Estimated by a model fitted to DFT

monoclinic ZrO2 in P21/c, Nb on Zr's site next to W on Zr's site | surrogate HSE | E_bind for Nb_Zr¹⁺ + W_Zr¹⁺ ⇌ (Nb_Zr-W_Zr)²⁺ (isolated defects minus complex): -0.06 eV
diamond cubic Si in Fd-3m, Ti on Si's site next to interstitial C | surrogate HSE (remark: shallow levels aren't counted) | acceptor level (1-/0) above E_v: 1.01 eV
Al₂O₃ in R-3c, Nᵢ diffusion, corundum, q = +1 | ML-r²SCAN | migration barrier: 2.7 eV
rutile (TiO₂), Sc_Ti-Feᵢ | ML-predicted HSE | E_bind for Sc_Ti¹⁻ + Feᵢ¹⁺ ⇌ (Sc_Ti-Feᵢ)⁰ (isolated defects minus complex): 0.18 eV
baddeleyite-type HfO₂, V_Hf-Nᵢ | estimated HSE | E_bind for V_Hf⁰ + Nᵢ³⁺ ⇌ (V_Hf-Nᵢ)³⁺ (isolated defects minus complex): 3.47 eV
zinc-blende Si₀.₅Ge₀.₅ in F-43m, Sb_Si-Crᵢ, modeled as an ordered alloy | ML-estimated HSE | E_bind for Sb_Si¹⁺ + Crᵢ⁰ + e⁻ ⇌ (Sb_Si-Crᵢ)⁰ (isolated defects minus complex): 0.22 eV
beta-Si₃N₄, Al_Si-Naᵢ | ML-predicted HSE | E_bind for Al_Si⁰ + Naᵢ¹⁺ ⇌ (Al_Si-Naᵢ)¹⁺ (isolated defects minus complex): 0.17 eV
4H-SiC in P63mc, O on C's site next to interstitial Mn | estimated HSE | E_bind for O_C⁰ + Mnᵢ⁰ ⇌ (O_C-Mnᵢ)⁰ (isolated defects minus complex): 1.75 eV
A-La₂O₃, Li_La-Si_La | ML-HSE (remark: shallow levels aren't counted) | transition level (1-/1+) above E_v: 1.3 eV
bromellite (BeO), Ta_Be-V_O | ML-predicted HSE (remark: shallow levels aren't counted) | acceptor level (1-/0) above E_v: 6.79 eV
SnO2 in P42/mnm, vanadium migration by the interstitial mechanism, rutile, charge +2 | ML-estimated r²SCAN | migration barrier: 1 eV
wurtzite GaN in P6₃mc, Y_Ga-Mnᵢ | ML-estimated HSE (remark: shallow levels aren't counted) | double donor level (1+/2+) above E_v: 1.62 eV
2H-WS₂, Fe_W-V_S | surrogate HSE (remark: shallow levels aren't counted) | double acceptor level (2-/1-) above E_v: 0.89 eV
molybdenite (MoS₂) in P6₃/mmc, Hf_Mo-Hᵢ | estimated HSE | E_bind for Hf_Mo¹⁻ + Hᵢ¹⁺ ⇌ (Hf_Mo-Hᵢ)⁰ (isolated defects minus complex): 0.78 eV
cubic diamond (C), Be_C-Ti_C | surrogate HSE | E_bind for neutral defects (isolated defects minus complex): 4.03 eV
quartz (SiO₂) in P3₂21, S_O-Fᵢ | ML-HSE | E_bind for neutral defects (isolated defects minus complex): 1.96 eV
GaP in F-43m, vacancy-assisted diffusion of substitutional iodine on phosphorus sites, zinc-blende, q = -1 | ML-r²SCAN | migration barrier: 3.24 eV
MgO in Fm-3m, Cd_Mg-V_Mg | ML-HSE | E_bind for Cd_Mg¹⁺ + V_Mg⁰ ⇌ (Cd_Mg-V_Mg)¹⁺ (isolated defects minus complex): 0.85 eV
InGaAs2 in P-4m2, W migration by the interstitial mechanism, ordered zinc-blende, charge +2 | surrogate r²SCAN | migration barrier: 0.98 eV
HfZrO4 in Pc, Ga on Zr's site next to Ta on Hf's site, an ordered alloy | ML-estimated HSE | E_bind for Ga_Zr¹⁻ + Ta_Hf¹⁺ ⇌ (Ga_Zr-Ta_Hf)⁰ (isolated defects minus complex): 0.36 eV
sinoite (Si₂N₂O), Be_Si-Ti_Si | ML-estimated HSE (remark: shallow levels aren't counted) | acceptor level (1-/0) below E_c: 5.47 eV
2H-AlN, Si_Al-Cᵢ | ML-predicted HSE | E_bind for Si_Al¹⁺ + Cᵢ²⁻ ⇌ (Si_Al-Cᵢ)¹⁻ (isolated defects minus complex): 1.85 eV
GeO2 in P3121, Nb migration by the interstitial mechanism, α-quartz, charge 0 | ML-predicted r²SCAN | migration barrier: 1.27 eV